Surrogate-model predictions

{"compound": "zinc-blende GaAs", "system": "nearest-neighbour pair of substitutional Cu on the Ga site and the C interstitial", "method": "ML-HSE06", "remark": "shallow levels aren't counted", "transition level below conduction band (0/-1) [eV]": 0.57}
{"compound": "HfZrO4", "space_group": "Pc", "system": "Mg_Hf-Ti_Zr pair, an ordered alloy", "method": "surrogate HSE06", "remark": "shallow levels aren't counted", "transition level below conduction band (-2/-3) [eV]": 1.39}
{"compound": "orthorhombic Si2N2O", "system": "1NN complex of substitutional Al on the Si site with Y at a site normally held by Si", "method": "ML-HSE06", "remark": "shallow levels aren't counted", "+1/0 level below the conduction band minimum [eV]": 6.19}
{"compound": "3C-SiC", "system": "Ga on C's site next to Sn on C's site", "method": "estimated HSE06", "remark": "shallow levels aren't counted", "+3/+2 transition level relative to the CBM (downward) [eV]": 2.23}
{"compound": "monoclinic ZrO2", "system": "nearest-neighbour pair of a single O interstitial and Sn occupying one Zr site", "method": "ML-predicted HSE06", "remark": "shallow levels aren't counted", "E_C − ε(+1/0) [eV]": 4.15}
{"compound": "diamond cubic Si", "space_group": "Fd-3m", "system": "Co at an interstitial site paired with a single Ag atom replacing Si at nearest-neighbour distance", "method": "ML-HSE06", "remark": "shallow levels aren't counted", "charge transition level (+1/0) below the conduction band minimum [eV]": 0.75}
{"compound": "polar orthorhombic HfO2", "system": "As_Hf-Ba_Hf pair", "method": "estimated HSE06", "remark": "shallow levels aren't counted", "transition level below conduction band (-1/-3) [eV]": 2.29}